These calculated values have been blurred a little, so none is exact

According to approximate HSE06, F substituting for O next to a La atom occupying an Al site in α-Al2O3 has a transition level for +2/+1 relative to the VBM of -0.06 eV.
At the approximate HSE06 level, Na on Ca's site next to a vacancy of Ca in CaF2 in Fm-3m (remark: the host may rearrange around Na_Ca–v_Ca(-1)) shows a -1/-2 ionization level above the VBM of 2.47 eV.
At the approximate HSE06 level, Si on the Sc sublattice in the first coordination shell of a single Si atom replacing Sc in bixbyite Sc2O3 shows a ε(+3/+2) referenced to the valence band edge of 0.55 eV.
At the approximate HSE06 level, substitutional B on the Si site and a single Si vacancy on neighbouring sites in 4H-SiC in P63mc (remark: B_Si–v_Si(-4) may not be converged; B_Si–v_Si can rearrange into a lower defect) shows a transition level above valence band (-3/-4) of 2.76 eV.
According to approximate HSE06, Cl on O's site next to Si on Zr's site in monoclinic ZrO2 (remark: the host may rearrange around Cl_O–Si_Zr(+3)) has a E(+3/+1) − E_VBM of 0.61 eV.
According to approximate HSE06, a Ti_Hf substitution paired with Y in place of one Hf atom in ferroelectric orthorhombic HfO2 has a thermodynamic -1/-2 level above the valence band of 3.57 eV.
According to approximate HSE06, Al on Ga's site next to interstitial O in β-Ga2O3 in C2/m has a +1/0 ionization level above the VBM of 1.75 eV.
According to approximate HSE06, the nearest-neighbour configuration of the O monovacancy and Sr occupying one Hf site in Hf0.5Zr0.5O2 in hafnia's polar orthorhombic form, with Hf and Zr in alternate (001) planes (remark: the host may rearrange around Sr_Hf–v_O(+2)) has a +2/0 level, VBM-referenced of 0.73 eV.
According to approximate HSE06, an extra, interstitial H atom in 2H-MoS2 in P63/mmc has a thermodynamic charge transition level (0/-1) from the valence band of 1.49 eV.
According to approximate HSE06, the first-neighbour pair formed by a vacancy on the As sublattice and the O-on-As substitution in zinc-blende AlAs (remark: the host may rearrange around O_As–v_As(-1); O_As–v_As(-2) can rearrange into a lower defect; O_As–v_As can rearrange into a lower defect; at or just beyond a band edge in HSE06) has a ε(-1/-2) above the valence band maximum of 2.72 eV.
At the approximate HSE06 level, an extra Co atom between lattice sites as a nearest neighbour of the Sn-on-Si substitution in diamond cubic Si in Fd-3m (remark: at or just beyond a band edge in HSE06) shows a +1/0 thermodynamic level (from VBM) of 0.8 eV.
According to approximate HSE06, a single O vacancy immediately neighbouring the Hf_In substitutional defect in bixbyite In2O3 has a transition level above valence band (+2/+1) of 2.06 eV.